A fitted model's guesses (not simulated directly):

We ran ML-r2SCAN meta-GGA on In6SbP5 (space group C2/m) and found that its predicted band gap is 0.00 eV. We ran ML-HSE06 hybrid DFT on NaFrPo (space group P4/nmm) and found that its predicted band gap is 1.81 eV. We ran ML-HSE06 + spin-orbit coupling on the junction between GaSb and In0.25Ga0.75As0.5625Sb0.4375, strained to InAs (001) (remark: this method failed a lab check) and found that its conduction band offset of the second layer with respect to the first layer is -0.55 eV. When K2S (space group Fm-3m) is calculated with ML-r2SCAN+rVV10, the hole mass is 8.1 m_e. We ran ML-r2SCAN+rVV10 on BaCa2P2 (space group P-3m1) and found that its shear modulus is 24.9 GPa. We ran ML-r2SCAN meta-GGA on the thallium lanthanum tungsten oxide TlLaW2O8 (space group C2/c) (remark: without LO-TO splitting) and found that its highest-frequency Γ mode without LO–TO splitting is 919 1/cm. We ran ML-HSE06 + spin-orbit coupling on the junction between GaSb0.5As0.5 and Zn0.375Cd0.1875Mg0.4375S0.375Se0.625, strained to InP (110) (remark: this method failed a lab check) and found that its conduction band offset of the second layer with respect to the first layer is 0.01 eV. When the vanadium gold germanide V12AuGe3 (space group Pmmm) is calculated with ML-r2SCAN meta-GGA, the predicted band gap is 0.00 eV. We ran ML-r2SCAN meta-GGA on the (131) surface of LaSc3O5 (space group Cmcm) and found that its surface energy is 1.11 J m-2. We ran ML-r2SCAN+rVV10 with HSE06 band edges on Li3As (0001)/CaCN2 (01-12) and found that its valence band offset of the film with respect to the substrate is 2.46 eV. We ran ML-r2SCAN meta-GGA on a neutral Ga vacancy in NbWGaB2 (space group Pmmn) (Ga-rich) and found that its formation energy E_f is 0.14 eV. When amorphous HfO2 with a largely disordered MgZn metal gate is calculated with ML-r2SCAN meta-GGA (remark: a learned potential made the glass), the unrelaxed work of adhesion is 2.31 J m-2. We ran ML-r2SCAN with HSE06 band edges on the Al_Ti defect in bismuth titanium oxide Bi2Ti2O7 (space group C2/m) (in the growth that favours it most) (remark: further charges may be stable) and found that its midgap formation energy is -0.07 eV. We ran ML-r2SCAN+rVV10 on the (001) surface of FeSi4As4 (space group P1) (from the bulk band edges) and found that its ionization potential (IP) is 5.37 eV. When the junction between GaP0.875As0.125 and Al0.9375Ga0.0625As0.9375Sb0.0625, strained to AlP (110) is calculated with ML-HSE06 + spin-orbit coupling (remark: this method failed a lab check), the valence band offset of the first layer with respect to the second layer is -0.27 eV. When the rubidium vanadium oxide Rb3V3O8 (space group P-3m1) is calculated with ML-r2SCAN+U, the hole mass is 5.4 m_e. When the PtTe/monolayer BiOCl contact is calculated with ML-r2SCAN+rVV10 with HSE06 band edges (remark: this method failed a lab check), the n-SBH is 0.15 eV. When copper diffusion via vacancies in copper tantalum sulfide CuTa2S4 (space group Pmn21) (path: the easiest) is calculated with ML-r2SCAN on a learned potential's paths, the diffusion barrier is 0.68 eV. We ran ML-HSE06 hybrid DFT on amorphous As3Ge9Si4Te84 (remark: a learned potential made the glass) and found that its predicted electronic band gap ignoring tail states is 1.25 eV. When the potassium copper silver iodide K2CuAgI12 (space group C2/m) is calculated with ML-r2SCAN+rVV10, the shear modulus is 5.6 GPa. When the erbium bismuth sulfide Er3BiS6 (space group P21/m) is calculated with ML-DD-RSH-CAM (remark: 4f levels left out), the predicted band gap is 2.59 eV. When the (101) surface of Co9Ge4B2 (space group I-42m) is calculated with ML-r2SCAN meta-GGA, the surface energy is 1.73 J m-2. We ran an ML model of a dielectric-dependent hybrid + spin-orbit coupling on the junction between YScO3 and NaSbO3, strained to NaNbO3 (001) (remark: this method failed a lab check) and found that its valence band offset of the first layer with respect to the second layer is 0.90 eV. When the junction between Ga0.0625Al0.9375P and GaP0.3125As0.6875, strained to Si0.34375Ge0.65625 (001) is calculated with ML-HSE06 + spin-orbit coupling (remark: this method failed a lab check), the conduction band offset of the second layer with respect to the first layer is 0.54 eV. We ran ML-r2SCAN meta-GGA on a Ru2B3 contact on ZnSe (001) and found that its interfacial energy σ is 1.52 J m-2. When Zr26La5.5Hf2.7O65.8 glass is calculated with ML-r2SCAN meta-GGA (remark: a learned potential made the glass), the static dielectric constant is 24.0. When the junction between YLu0.75Al0.25O3 and KNbO3, strained to GdScO3 (001) is calculated with an ML model of a dielectric-dependent hybrid + spin-orbit coupling (remark: this method failed a lab check), the valence band offset of the first layer with respect to the second layer is 0.32 eV. We ran ML-r2SCAN+rVV10 on the (02-21) surface of Sn3Ir2S3 (space group R-3) and found that its ionization potential (IP) is 4.95 eV. We ran ML-HSE06 hybrid DFT on Ba5GeTe6 (space group C2/m) and found that its electronic part of the relative permittivity (ε_el) is 6.45. We ran ML-r2SCAN+rVV10 with HSE06 band edges on the PdBi2/monolayer WSSe (Se side down) contact (remark: this method failed a lab check) and found that its n-SBH is 0.66 eV. We ran an ML model of a dielectric-dependent hybrid + spin-orbit coupling on the junction between LaScO3 and Sr0.5Ba0.5GeO3, strained to Ba0.5Sr0.5TiO3 (001) (remark: this method failed a lab check) and found that its conduction band offset of the second layer with respect to the first layer is -4.04 eV. We ran ML-r2SCAN+U on MnCo2AgRhO6 (space group Pm) and found that its bulk modulus is 171 GPa.